Surrogate-model predictions

We ran ML-estimated r2SCAN+rVV10 on α-Ti3AlC2 (0001) grown on rhombohedral InSe (0001) (remark: this method failed a lab check: work of separation) and found that its separation work is 2.34 J/m2.